Compound, Theory, Remark, Unrelaxed interfacial separation energy per unit area [J/m^2]
crystalline HfTiN2 gate on ZrO2, ML-r²SCAN, a learned potential made the glass, 2.58
crystalline ScMoN2 gate on ZrO2, ML-r²SCAN, a learned potential made the glass, 2.21
Au3Sr gate on HfO2, ML-r²SCAN, a learned potential made the glass, 1.72
largely disordered WRh gate on HfO2, ML-r²SCAN, a learned potential made the glass, 2.77
OsTa on amorphous SiO2, ML-r²SCAN, a learned potential made the glass, 2.10
"CoNi gate on HfO2, with 2 O/nm² at the interface", ML-r²SCAN, a learned potential made the glass, 2.31
crystalline Ti3MoC4 on amorphous Al2O3, ML-r²SCAN, a learned potential made the glass, 0.97
"crystalline Au3Ni gate on HfSiO4, with 2 O/nm² at the interface", ML-r²SCAN, a learned potential made the glass, 1.00
IrTa gate on HfSiO4, ML-r²SCAN, a learned potential made the glass, 2.08
MnSi3 gate on Al2O3, ML-r²SCAN, a learned potential made the glass, 1.28
"crystalline Rh3Sr gate on ZrO2, with 7 O/nm² at the interface", ML-r²SCAN, a learned potential made the glass, 3.10
Sn3Cr gate on HfO2, ML-r²SCAN, a learned potential made the glass, 0.57